Estimated by a model fitted to DFT

Compound  Functional  Remark  Result
film of Ag2BaGeS4(001) (I-42m) on CaIr2P2(10-10) (P3221)  ML-estimated r²SCAN+rVV10  -  work of separation per unit area 1.11 J/m2
film of Mg3P2(110) (Ia-3) on SrF2(110) (Fm-3m)  ML-estimated r²SCAN+rVV10  -  work of separation per unit area 1.14 J/m2
Fm-3m SrS(100) on P213 FeSi(100)  ML-estimated r²SCAN+rVV10  -  work of separation per unit area 1.67 J/m2
film of Sn2S3(101) (Pnma) on La3TaO7(001) (Cmcm)  ML-estimated r²SCAN+rVV10  -  work of separation per unit area 0.63 J/m2
interface between Ir(001) and MgWO4(−111)  ML-estimated r²SCAN+rVV10  this method failed a lab check: a work of adhesion's change between two substrates  interface separation energy 1.28 J/m2
film of CaMoO4(001) (I41/a) on 4H SiC(11-20)  ML-estimated r²SCAN+rVV10  -  work of separation per unit area 2.41 J/m2
I4/mcm V5Si3(110) on P-4m2 HgCdTe2(001) [zincblende (100)]  ML-estimated r²SCAN+rVV10  this method failed a lab check: work of separation  work of separation per unit area 2.16 J/m2
P6/mmm LaGa2(10-11) on I41md NbP(101)  ML-estimated r²SCAN+rVV10  -  work of separation per unit area 2.19 J/m2
film of Mo3B2(110) (P4/mbm) on ZrN(100) (Fm-3m)  ML-estimated r²SCAN+rVV10  -  work of separation per unit area 3.14 J/m2
film of AuSn(10-11) (P63/mmc) on CsAu(110) (Pm-3m)  ML-estimated r²SCAN+rVV10  this method failed a lab check: work of separation  work of separation per unit area 0.88 J/m2
film of Nd2O3(0001) (P-3m1) on CaWO4(112) (I41/a)  ML-estimated r²SCAN+rVV10  -  work of separation per unit area 1.18 J/m2
film of Sb(0001) (R-3m) on NiSb(10-10) (P63/mmc)  ML-estimated r²SCAN+rVV10  -  work of separation per unit area 0.51 J/m2
Sr(111) on Ti-ended Ti2AlC(0001) (211 MAX structure)  ML-estimated r²SCAN+rVV10  this method has passed no lab check, and failed one on pairs that react  interface separation energy 1.91 J/m2
film of TlInS2(0001) (P63/mmc) on GeSe(100) (Pnma)  ML-estimated r²SCAN+rVV10  -  work of separation per unit area 0.26 J/m2
Fm-3m LaH2(111) on P63/mmc InGaO3(10-10)  ML-estimated r²SCAN+rVV10  this method failed a lab check: work of separation  work of separation per unit area 1.79 J/m2
film of Sn(101) (I41/amd) on ScAl3(110) (Pm-3m)  ML-estimated r²SCAN+rVV10  -  work of separation per unit area 1.93 J/m2
P2/c ZnWO4(010) on F-43m NdPdBi(110)  ML-estimated r²SCAN+rVV10  -  work of separation per unit area 1.12 J/m2
interface between Ir(111) and Ti-terminated CaTiO3(010)  ML-estimated r²SCAN+rVV10  this method failed a lab check: a work of adhesion's change between two substrates  interface separation energy 1.49 J/m2
film of Nb5Si3(100) (I4/mcm) on LiTl(110) (Pm-3m)  ML-estimated r²SCAN+rVV10  -  work of separation per unit area 2.22 J/m2
film of ZrB2(10-11) (P6/mmm) on SnTe(110) (Fm-3m)  ML-estimated r²SCAN+rVV10  this method failed a lab check: work of separation  work of separation per unit area 1.51 J/m2
film of Ge2As2Te5(0001) (P-3m1) on SiO2(001) (P41212)  ML-estimated r²SCAN+rVV10  -  work of separation per unit area 0.67 J/m2
film of Na(110) (Im-3m) on Mo2C(111) (Pbcn)  ML-estimated r²SCAN+rVV10  -  work of separation per unit area 1.47 J/m2
film of CaO(100) (Fm-3m) on AlAsO4(10-12) (P3121)  ML-estimated r²SCAN+rVV10  -  work of separation per unit area 1.63 J/m2
interface between AgMg(110) and Nb2O5(100)  ML-estimated r²SCAN+rVV10  this method failed a lab check: a work of adhesion's change between two substrates  interface separation energy 1.35 J/m2